Estimated by a model fitted to DFT

With estimated r2SCAN+rVV10, we obtain for a V₅Si₃ (100) [I4/mcm]/AuSn (101̄1) [P6₃/mmc] junction a work of interfacial separation of 3.16 J m⁻².

With estimated r2SCAN+rVV10, we obtain for a Ta (100) [Im3̄m]/ThN (110) [Fm3̄m] junction a work of interfacial separation of 2.89 J m⁻².

Calculations on a ZrMo₂ (111) [Fd3̄m]/La₂GeI₂ (0001) [R3̄m] junction with estimated r2SCAN+rVV10 (remark: this method failed a lab check: work of separation) yield a work of interfacial separation of 0.83 J m⁻².

With estimated r2SCAN+rVV10, we obtain for P63/mcm Ti5Si3(10-10) on Pm-3n Nb3Te(110) a work of interfacial separation of 5.36 J m⁻².

Calculations on an InTe (110) [Fm3̄m]/PbSe (110) [Fm3̄m] junction with estimated r2SCAN+rVV10 (remark: this method failed a lab check: work of separation) yield a work of interfacial separation of 0.89 J m⁻².

Calculations on a Nb₃S₄ (101̄0) [P6₃/m]/Ni₃S₂ (011̄2) [R32] junction with estimated r2SCAN+rVV10 yield a work of interfacial separation of 2.19 J m⁻².

Calculations on a NiO (100) [Fm3̄m]/SrAs (101̄0) [P6̄2m] junction with estimated r2SCAN+rVV10 yield a work of interfacial separation of 0.99 J m⁻².

With estimated r2SCAN+rVV10, we obtain for an Al (100) [Fm3̄m]/Gd₂Ti₂O₇ (100) [Fd3̄m] junction (remark: this method failed a lab check: work of separation) a work of interfacial separation of 1.37 J m⁻².

Calculations on a Mo₃Si (100) [Pm3̄n]/Fe (111) [Im3̄m] junction with estimated r2SCAN+rVV10 yield a work of interfacial separation of 4.58 J m⁻².

Calculations on P4/mmm CoPt(001) on I-4 Zr3Te(100) with estimated r2SCAN+rVV10 yield a work of interfacial separation of 3.86 J m⁻².

With estimated r2SCAN+rVV10, we obtain for a Ru (0001) [P6₃/mmc]/Ti₅Se₄ (100) [I4/m] junction a work of interfacial separation of 2.13 J m⁻².

Calculations on a NbSb₂ (201̄) [C2/m]/TbMg (100) [Pm3̄m] junction with estimated r2SCAN+rVV10 yield a work of interfacial separation of 2.63 J m⁻².

With estimated r2SCAN+rVV10, we obtain for Cmcm TaB(111) on I-42d CaGeN2(100) (remark: this method failed a lab check: work of separation) a work of interfacial separation of 3.57 J m⁻².

Calculations on an Y₃Ge₄ (001) [Cmcm]/Hf (101̄0) [P6₃/mmc] junction with estimated r2SCAN+rVV10 yield a work of interfacial separation of 2.79 J m⁻².

With estimated r2SCAN+rVV10, we obtain for an Al (110) [Fm3̄m]/Ir₂P (111) [Fm3̄m] junction a work of interfacial separation of 3.64 J m⁻².

With estimated r2SCAN+rVV10, we obtain for a GaN (111)A [F4̄3m]/GaS (0001) [P6₃/mmc] junction a work of interfacial separation of 0.14 J m⁻².